Estimates, from a fitted model

# ML-estimated band gap [eV]; ML-estimated mean atomic volume [Å³]
Fe0.1Mn0.9SeO4: 3.02, 13.62
Mg(LaO3)2: 4.25, 12.79
Al1.98Ge0.02O3: 8.32, 8.63
TaTiAgO5: 3.05, 12.40
Ba3Bi0.99Se0.01N: 0.85, 33.7
CsEuHgSe3: 1.61, 32.0
FeCl1.9Br0.1: 3.76, 22.3
Cs2HgBi4S8: 1.43, 29.1
LiGdSe2: 2.68, 23.7
RbFe(TeO4)2: 2.32, 14.90
SrSeBr: 2.21, 30.0
Ba2LaGaO5: 4.89, 16.81
CsBiS6: 1.70, 27.6
Sm2Te4S11: 1.51, 25.0
LiCdAs: 0.60, 20.2
Li3Eu4Dy3Se12: 1.30, 24.8
Eu2Zn3In6Se14: 1.88, 27.0
orthorhombic SbAgSe2O7 (space group Cmcm): 3.38, 14.12
NaIO2: 2.56, 17.27
SiGe0.7As0.3: 0.99, 21.1
Cs2Sr4RuBr13: 2.33, 34.9
Pt0.7Pd0.3I2O6: 1.56, 14.73
Rb2Mo2.9Cr0.1Se3O16: 2.70, 15.53
Cu1.79OZn0.21 (space group Pn-3m): 2.19, 12.84